Within ML-HSE06, a neutral Se monovacancy in KNaZnSe₂ (No. 119) (Se-rich) is found to have an energy of formation of 3.53 eV.

Within ML-r2SCAN+U, a neutral O monovacancy in W₂O₃ (No. 167) (O-rich) is found to have an energy of formation of 5.33 eV.

A neutral O vacancy in BaUTiO6 (P21/c) (O-rich) was studied in ML-r2SCAN, where its energy of formation equals 3.89 eV.

Within ML-r2SCAN, a neutral Ti monovacancy in GaTi₄O₃ (No. 8) (Ti-rich) is found to have an energy of formation of 1.68 eV.

Within ML-r2SCAN+D4, a neutral S monovacancy in FrCr₅S₈ (No. 12) (S-rich) is found to have an energy of formation of 3.11 eV.

A neutral Sc monovacancy in ScHf₂Al₂ (No. 127) (Sc-rich) was studied in ML-r2SCAN, where its energy of formation equals 3.03 eV.

Within ML-r2SCAN, a neutral N vacancy in Y2Si3S3N4 (P-421m) (N-rich) is found to have an energy of formation of 4.29 eV.

Within ML-r2SCAN, a neutral Zr monovacancy in Zr₄As₃ (No. 63) (Zr-rich) is found to have an energy of formation of 1.51 eV.

Within ML-r2SCAN, a neutral N vacancy in Ti3BiN (Cmcm) (N-rich) is found to have an energy of formation of 4.09 eV.

Within ML-r2SCAN, a neutral N monovacancy in ZrUN₂ (No. 62) (N-rich) is found to have an energy of formation of 3.94 eV.

Within ML-r2SCAN+rVV10, a neutral Te monovacancy in ZrSc₂CrTe₄ (No. 97) (Te-rich) is found to have an energy of formation of 3.45 eV.

Within ML-r2SCAN+rVV10, a neutral C vacancy in LaScNb2C4 (Amm2) (C-rich) is found to have an energy of formation of 0.35 eV.